Y0.5Bi0.5Al0.25In0.75O3/SrZr0.75Hf0.25O3 on SrSnO3(001) by an ML model of a dielectric-dependent hybrid+SOC (remark: this method failed a lab check) → band offset VBM(Y0.5Bi0.5Al0.25In0.75O3) − VBM(SrZr0.75Hf0.25O3) 1.3 eV
FILi20N6 [Pm] by ML-HSE06 → estimated band gap 2.9 eV
In3MgPt4 [I4/mmm], (110) slab by ML-r²SCAN → work function φ 4.4 eV
AsBi3Ca6 [P2_1/c] by ML-r2SCAN+rVV10 → formation energy per atom -1.1 eV per atom
Ce2Ac2O5Se2 [I4/mmm] by ML-r²SCAN → estimated band gap 1.0 eV
Ag6Al23Ce4 [C2/m], (001) slab by ML-r²SCAN → work function φ 4.2 eV
Al0.6Sr0.4O1.3/4H-SiC stack by ML-r2SCAN with hybrid band edges (remark: a learned potential made the glass; this method failed a lab check) → electron tunneling barrier 0.7 eV
Be2Ni2O5V2 [Pmmn] by ML-r2SCAN+U → formation energy per atom -2.0 eV per atom